Estimates, from a fitted model

For each compound: ML-estimated average volume per atom [Å³]; ML-estimated formation enthalpy [eV/atom]; ML-estimated Debye θ [K]
TmH2BrO2: 12.6 -2.2 303
B2AsH6F5: 11.5 -1.4 205
Cs2B3PO8: 14.6 -2.6 332
Ir5Eu: 17.2 -0.20 268
Rh2BaS4: 20 -1.0 268
NiPdAs: 13.6 -0.37 240
N2H8MgI2F2 (No. 64): 14.1 -1.0 219
Bi3.08Te1.8S0.92Se0.2: 31 -0.23 150
Bi3Sr5: 38 -1.0 170
CrAs0.9P0.1: 15.2 -0.36 393
ZnBa2SbAs: 33 -1.0 202
ReFe6Sm15Tb3B25: 14.8 -0.50 407
WYSi2: 17.4 -0.61 388
AlEr3O: 20 -1.5 302
Sb1.8Ta0.2H4AuF16: 13.2 -2.0 188
NbO1.95Se0.05: 11.9 -2.7 561